Estimates for ideal, clean interfaces

ML-predicted r2SCAN+rVV10 predicts that TiO2(101) (I4_1/amd)/cubic Ca2Ta2O7(110) has a work of separation of 1.14 J/m².

ML-predicted r2SCAN+rVV10 gives hexagonal V2GaC(0001)/orthorhombic AgCuS(001) (remark: this method failed a lab check: work of separation) a work of separation of 3.37 J/m².

ML-predicted r2SCAN+rVV10 predicts that cubic HfMo2(100)/cubic LiCl(100) (remark: this method failed a lab check: work of separation) has a work of separation of 0.76 J/m².

ML-predicted r2SCAN+rVV10 gives cubic LaZn(111)/orthorhombic Ti2Se(010) a work of separation of 2.29 J/m².

ML-predicted r2SCAN+rVV10 predicts that hexagonal NbSi2(10-10)/trigonal Pr2O2S(01-11) (remark: this method failed a lab check: work of separation) has a work of separation of 1.48 J/m².

ML-predicted r2SCAN+rVV10 predicts that hexagonal Sr(10-10)/cubic RuAl(110) has a work of separation of 2.2 J/m².

ML-predicted r2SCAN+rVV10 gives Cmc21 MoP2(010) on P42/mnm Bi2MgO6(100) (remark: this method failed a lab check: work of separation) a work of separation of 3.53 J/m².

ML-predicted r2SCAN+rVV10 gives tetragonal NbRu(101)/hexagonal AuSn(10-10) a work of separation of 2.74 J/m².

ML-predicted r2SCAN+rVV10 gives hexagonal CdSe(11-20)/orthorhombic ZrO2(110) a work of separation of 0.72 J/m².

ML-predicted r2SCAN+rVV10 predicts that orthorhombic TaNi3(010)/monoclinic As2Se3(010) (remark: this method failed a lab check: work of separation) has a work of separation of 2.56 J/m².

ML-predicted r2SCAN+rVV10 predicts that orthorhombic MoP2(010)/orthorhombic AlGaN2(010) [wurtzite (10-10)] (remark: this method failed a lab check: work of separation) has a work of separation of 2.17 J/m².

ML-predicted r2SCAN+rVV10 gives tetragonal OsAl2(001)/orthorhombic ZrO2(100) a work of separation of 2 J/m².

ML-predicted r2SCAN+rVV10 gives cubic Cu(111)/trigonal CaSb2O6(10-11) (remark: this method failed a lab check: work of separation) a work of separation of 1.49 J/m².

ML-predicted r2SCAN+rVV10 predicts that cubic TbMg(110)/W(110) (Im-3m) has a work of separation of 3.14 J/m².

ML-predicted r2SCAN+rVV10 predicts that Pbam Y4C5(010) on R-3m Sb(0001) has a work of separation of 1.3 J/m².

ML-predicted r2SCAN+rVV10 predicts that P63/mmc Ta3AlC2(0001) on P42/mnm MgF2(101) (remark: this method failed a lab check: work of separation) has a work of separation of 1.11 J/m².

ML-predicted r2SCAN+rVV10 predicts that Li(110) deposited on Ru-terminated RuSi(111) (caesium chloride structure) (remark: this method has passed no lab check, and failed one on pairs that react) has a work of separation of 2.53 J/m².

ML-predicted r2SCAN+rVV10 predicts that tetragonal Nb5Te4(100)/orthorhombic ZrSi(010) has a work of separation of 0.89 J/m².

ML-predicted r2SCAN+rVV10 predicts that cubic CsHgF3(100)/orthorhombic Ag2GeO3(001) has a work of separation of 1.19 J/m².

ML-predicted r2SCAN+rVV10 gives Fm-3m TaN(100) on Cmcm VB(010) a work of separation of 5.99 J/m².

ML-predicted r2SCAN+rVV10 predicts that cubic Ir3Ge7(100)/cubic SrS(100) (remark: this method failed a lab check: work of separation) has a work of separation of 0.9 J/m².

ML-predicted r2SCAN+rVV10 predicts that cubic ScPd3(110)/tetragonal Gd2BiO2(001) has a work of separation of 3.18 J/m².

ML-predicted r2SCAN+rVV10 gives tetragonal Ta5Si3(101)/orthorhombic Si2N2O(100) (remark: this method failed a lab check: work of separation) a work of separation of 3.33 J/m².

ML-predicted r2SCAN+rVV10 predicts that cubic ErMg(110)/cubic Cs(110) has a work of separation of 0.57 J/m².